A fitted model's guesses (not simulated directly):

With ML-r2SCAN, we obtain for Au8 Mg2 V1 (C2/m) a minimum plasma frequency of 3.08 eV.

Calculations on SrFeMg4 (Pmma) with ML-r2SCAN yield a minimum plasma frequency of 2.11 eV.

With ML-r2SCAN, we obtain for Al8 Ni1 Y2 (P4/mmm) a minimum plasma frequency of 3.07 eV.

With ML-r2SCAN, we obtain for PdAg2F (P4/mmm) a minimum plasma frequency of 2.16 eV.

Calculations on Ge1 Rh8 Y3 (R3m) with ML-r2SCAN yield a minimum plasma frequency of 3.05 eV.

With ML-r2SCAN, we obtain for Au1 Ga13 (C2/m) a minimum plasma frequency of 5.47 eV.

With ML-r2SCAN, we obtain for Ca17IrPd7 (P-62m) a minimum plasma frequency of 2.13 eV.

Calculations on Cr2 Ni1 Ti2 (I4/mmm) with ML-r2SCAN yield a minimum plasma frequency of 2.57 eV.

Calculations on MgPd2Zn (Pmma) with ML-r2SCAN yield a minimum plasma frequency of 5.45 eV.

With ML-r2SCAN, we obtain for Mg1 N1 Sc3 (P2/m) a minimum plasma frequency of 1.24 eV.

With ML-r2SCAN, we obtain for Gd2 Hf7 Pd1 Sc1 (I-42m) a minimum plasma frequency of 1.70 eV.

Calculations on Au3 C13 Ge39 Pd1 (R-3m) with ML-r2SCAN yield a minimum plasma frequency of 1.06 eV.

With ML-r2SCAN, we obtain for Ga1 Hf2 V1 (P21/m) a minimum plasma frequency of 1.64 eV.

With ML-r2SCAN, we obtain for La5 Mg1 Sc2 (I4mm) a minimum plasma frequency of 2.04 eV.

With ML-r²SCAN+rVV10, we obtain for Ba9 N2 Sb3 (P-3m1) a minimum plasma frequency of 2.08 eV.

Calculations on Cd1 La1 Ni2 (Pmma) with ML-r2SCAN yield a minimum plasma frequency of 3.00 eV.

Calculations on Ba2 Pt3 Zn6 (P-62m) with ML-r2SCAN yield a minimum plasma frequency of 3.74 eV.

Calculations on Au1 C2 Ga2 Ge2 Sb1 Ti12 (P-6m2) with ML-r2SCAN yield a minimum plasma frequency of 1.43 eV.

Calculations on As6 In8 Ru3 Sb5 Sn3 (Pmma) with ML-r2SCAN yield a minimum plasma frequency of 0.97 eV.

With ML-r2SCAN, we obtain for Al1 Ni1 Zr1 (Pnma) a minimum plasma frequency of 2.34 eV.

Calculations on Ir1 Pt4 (I4/m) with ML-r2SCAN yield a minimum plasma frequency of 5.94 eV.

With ML-r²SCAN+U, we obtain for Ti4Tl3Ru6O16 (P3m1) a minimum plasma frequency of 0.04 eV.

Calculations on As7 Be7 Rb4 (Cmcm) with ML-r²SCAN+rVV10 yield a minimum plasma frequency of 0.23 eV.

Calculations on Nb1 Pd9 Y2 (P4/mmm) with ML-r2SCAN yield a minimum plasma frequency of 2.94 eV.

With ML-r2SCAN, we obtain for Sr9 Ta2 Ti2 (I4/m) a minimum plasma frequency of 1.13 eV.

Calculations on Co7 Ho2 P3 (P6/mmm) with ML-r2SCAN yield a minimum plasma frequency of 1.55 eV.

Calculations on Bi1 Se6 Zr2 (C2/m) with ML-r²SCAN+rVV10 yield a minimum plasma frequency of 1.20 eV.

With ML-r2SCAN, we obtain for La3 Ni1 Sn3 (C2/m) a minimum plasma frequency of 1.33 eV.

With ML-r2SCAN, we obtain for Be2 Pt2 Sc1 (P21/m) a minimum plasma frequency of 3.20 eV.

Calculations on Ir1 Mn2 O6 (P-31m) with ML-r²SCAN+U yield a minimum plasma frequency of 1.25 eV.

Calculations on Y3CoFe7 (Cmcm) with ML-r2SCAN yield a minimum plasma frequency of 2.22 eV.

With ML-r2SCAN, we obtain for CaAu2Ga3 (Cmcm) a minimum plasma frequency of 2.54 eV.